Machine-learning estimates, not calculations

estimated hybrid DFT (HSE06) run on monoclinic HfO2 (#14), Ti(Hf)-W(Hf) pair (remark: shallow levels aren't counted) finished: (2+/1+) level relative to the valence band maximum = 2.9 eV
ML-estimated hybrid DFT (HSE06) run on alpha-Al2O3, Fe(Al)-Sc(Al) pair finished: association energy (energy cost of separating the pair) for Fe(Al)[1−] + Sc(Al)[0] → (Fe(Al)-Sc(Al))[1−] = 0.24 eV
estimated hybrid DFT (HSE06) run on beta-Ga2O3 (#12), Ca(Ga)-Cd(Ga) pair (remark: shallow levels aren't counted) finished: acceptor ionization energy (0/1−) = 0.99 eV
estimated hybrid DFT (HSE06) run on cubic diamond (C), Sn(C)-Mn(i) pair (remark: shallow levels aren't counted) finished: (2+/1+) level relative to the valence band maximum = 1.76 eV
ML-estimated hybrid DFT (HSE06) run on ZnTe (F-43m), Lu migration by the interstitial mechanism, zinc-blende, charge +1 finished: migration barrier = 1.2 eV
ML-hybrid DFT (HSE06) run on 4H-SiC (P63mc), Ge on C's site next to Li on C's site (remark: shallow levels aren't counted) finished: (2+/1+) level relative to the valence band maximum = 0.48 eV
ML-predicted hybrid DFT (HSE06) run on alpha-quartz O2Si (#154), Ge(Si)-N(i) pair finished: association energy (energy cost of separating the pair) for Ge(Si)[0] + N(i)[2+] → (Ge(Si)-N(i))[2+] = 0.15 eV
ML-estimated hybrid DFT (HSE06) run on monoclinic ZrO2 (P21/c), Ba on Zr's site next to Ti on Zr's site finished: association energy (energy cost of separating the pair) for Fermi energy at mid-gap = 0.68 eV
ML-DFT (r2SCAN) run on MgO (#225), migration of the Cl(O)–Vac(O) pair, rock-salt, 1- charge state finished: migration barrier = 5.15 eV
ML-predicted hybrid DFT (HSE06) run on GaInO4Zn (#10), Br(O)-Ca(Zn) pair, modeled as an ordered alloy finished: association energy (energy cost of separating the pair) for neutral defects = 0.07 eV
ML-DFT (r2SCAN) run on NiSi (Pnma), O migration by the vacancy mechanism, orthorhombic, on Si's site, paired with a vacancy of Si finished: migration barrier = 1.8 eV
estimated hybrid DFT (HSE06) run on alpha-quartz GeO2 (P3121), La on Ge's site next to Mo on Ge's site finished: association energy (energy cost of separating the pair) for La(Ge)[0] + Mo(Ge)[2+] → (La(Ge)-Mo(Ge))[2+] = 0.84 eV
estimated hybrid DFT (HSE06) run on wurtzite GaN (P63mc), Cu on Ga's site next to Sc on Ga's site finished: association energy (energy cost of separating the pair) for Cu(Ga)[0] + Sc(Ga)[0] → (Cu(Ga)-Sc(Ga))[0] = 0.08 eV
surrogate hybrid DFT (HSE06) run on wurtzite OZn, Ca(Zn)-N(i) pair finished: association energy (energy cost of separating the pair) for Ca(Zn)[0] + N(i)[1−] → (Ca(Zn)-N(i))[1−] = 0.3 eV
ML-hybrid DFT (HSE06) run on 2H-Se2W, Cu(W)-Re(W) pair finished: association energy (energy cost of separating the pair) for neutral defects = 1.29 eV
ML-predicted hybrid DFT (HSE06) run on ordered Hf0.5Zr0.5O2 (#7), F(O)-Mg(Zr) pair, modeled as an ordered alloy finished: association energy (energy cost of separating the pair) for Fermi energy at mid-gap = 0.83 eV